Estimates, from a fitted model

For each compound: ML-estimated volume per atom [Å^3]; ML-estimated highest Raman-active frequency [cm⁻¹]; ML-estimated hardness [HV]
HoO2Ge2 = 16.15 607 547
FeC2TeO2Cl5 = 24.3 1424 140
CsVBP2HO9 = 13.03 2009 752
NaNdCoWO6 = 11.88 828 699
Ca3ZnCdO6 = 13.00 615 556
Y0.8NdSc0.2O3 = 14.45 639 800
hexagonal InIrY (P-62m, #189) = 21.1 207 546
K3EuNb2O8 = 16.10 838 509
ZrSbSe = 22.7 228 390
Cs3CoAs2O8 = 19.11 909 260
RbBiP2S7 = 25.3 592 150
Cs5Pr4Si4O16F = 17.06 961 528
orthorhombic BaC7I3 (Pnma, #62) = 24.6 1804 260
MgFe2S2O = 16.10 542 310
Cs2TeBr4O2 = 32.4 761 79
MgH6S4O5 = 12.58 2605 160
Yb2Sc5Sn4Ir4Pb3 = 21.2 264 460
LiTi2As3O12 = 12.65 1011 698
MnSb3Ta = 21.9 232 440
monoclinic Zr2B2S7 (C2/c, #15) = 20.5 879 370
R3 KZn4As3O12 = 13.80 941 470
GdMgTe2ClO6 = 16.31 764 370
Cr2SO6 = 11.12 1179 1100
Ca2MnIrO6 = 10.95 694 1100
B5CuO9Rb = 11.77 1659 900
RbAlI4 = 44.8 325 57
CeSb2Pd2 = 22.1 199 310
Sr2Cr2H2Cl10O = 21.4 1160 180
Fm-3m Nb0.05Bi0.95Te = 33.4 127 78
C12B8F2BrN = 11.21 2125 1300
CaTlSiO4F = 12.58 926 513
K3Fe5O9 = 14.40 743 410